## YSbO4 [P2_1/c], (100) face
ML-DFT (r2SCAN) results
specific surface energy: 1.13 J/m²

## Mg3Al2Co3B8Rh3 [R-3]
ML-DFT (r2SCAN) results
bulk modulus: 185 GPa

## Al5SbN4 [Cmc21], (510) surface
ML-DFT (r2SCAN) results
ionisation energy: 4.94 eV

## tin beryllium sulfide Sn4BeS5 [I-4], (132) face
ML-DFT (r2SCAN) results
specific surface energy: 0.20 J/m²

## CsLiTlSb [R3m], Sb vacancy
ML-hybrid DFT (HSE06) results
remark: further charges may be stable
transition level ε(0/+1) measured from the VBM: 0.74 eV

## ZrO2–Sn3Cr interface
ML-DFT (r2SCAN) results
remark: a learned potential made the glass; this method failed a lab check
EWF: 4.19 eV

## cesium barium indium arsenide Cs3BaIn3As4 [C2/m]
ML-hybrid DFT (HSE06) results
estimated band gap: 0.93 eV

## Au5Zn2In [Cmmm], (001) surface
ML-DFT (r2SCAN) results
work function φ: 4.52 eV

## Al3Sc(111) bonded to LiAlO2(100) (γ-LiAlO2 structure)
ML-r²SCAN+rVV10 results
remark: this method failed a lab check
W_sep: 0.53 J/m²

## strontium cobalt carbide SrCoC [P4_2/mmc]
ML-DFT-PBEsol results
shear modulus: 44.1 GPa

## Sr6Zr3Al6Ru4 intermetallic [P6_3/mmc]
ML-DFT (r2SCAN) results
intrinsic resistivity at 300 K: 125 μΩ cm

## lanthanum manganese carbide LaMn4C4 [Cm]
ML-DFT (r2SCAN) results
estimated band gap: 0.00 eV